{"formula": "InNb3O9", "sg": "P21/m", "xc": "ML-DFT (r2SCAN)", "K [GPa]": 90}
{"formula": "orthorhombic NiCo5Ba6", "sg": "Cmmm, no. 65", "xc": "ML-DFT (r2SCAN)", "K [GPa]": 23}
{"formula": "Ba2CaAl6O12", "sg": "R-3", "xc": "ML-DFT (r2SCAN)", "K [GPa]": 98}
{"formula": "orthorhombic SnNb2S6", "sg": "Immm, no. 71", "xc": "ML-r2SCAN+rVV10", "K [GPa]": 35}
{"formula": "orthorhombic CrCo2S4", "sg": "Imma, no. 74", "xc": "ML-DFT (r2SCAN)", "K [GPa]": 92}
{"formula": "Ca3Sb2Ag2", "sg": "Immm", "xc": "ML-DFT (r2SCAN)", "K [GPa]": 46}
{"formula": "tetragonal Pd3FeBa2Ge4", "sg": "P-4m2, no. 115", "xc": "ML-DFT (r2SCAN)", "K [GPa]": 73}
{"formula": "monoclinic AgAsF4", "sg": "P21/c, no. 14", "xc": "ML-DFT (r2SCAN)", "K [GPa]": 18}